{"compound": "Hg3Se2S", "space_group": "P6_322", "method": "ML-r2SCAN", "transverse speed of sound [km s⁻¹]": 1.20}
{"compound": "Na2HfO6H6", "space_group": "R-3", "method": "ML-r²SCAN+rVV10", "transverse speed of sound [km s⁻¹]": 2.50}
{"compound": "ZnHf3B4", "space_group": "Pmmm", "method": "ML-r2SCAN", "transverse speed of sound [km s⁻¹]": 3.85}
{"compound": "TaMn3Ca4O12", "space_group": "P-1", "method": "ML-r²SCAN+U", "transverse speed of sound [km s⁻¹]": 4.20}
{"compound": "Ru5PdTi4", "space_group": "Fm-3m", "method": "ML-r2SCAN", "transverse speed of sound [km s⁻¹]": 3.26}
{"compound": "Al2Pt2Zr", "space_group": "P4/nmm", "method": "ML-r2SCAN", "transverse speed of sound [km s⁻¹]": 1.94}
{"compound": "CdTlNaF6", "space_group": "P4_2nm", "method": "ML-r2SCAN", "transverse speed of sound [km s⁻¹]": 1.84}
{"compound": "Li3YSe3", "space_group": "R-3", "method": "ML-r²SCAN+rVV10", "transverse speed of sound [km s⁻¹]": 2.62}
{"compound": "Mn13Al4Sb2W2O28", "space_group": "C2/m", "method": "ML-r²SCAN+U", "transverse speed of sound [km s⁻¹]": 3.15}
{"compound": "C12H22CdO14", "space_group": "C2", "method": "ML-r²SCAN+rVV10", "transverse speed of sound [km s⁻¹]": 2.26}
{"compound": "CaCdNa2", "space_group": "P222_1", "method": "ML-r2SCAN", "transverse speed of sound [km s⁻¹]": 1.63}
{"compound": "TaNbCMo2", "space_group": "P3m1", "method": "ML-r²SCAN+rVV10", "transverse speed of sound [km s⁻¹]": 3.42}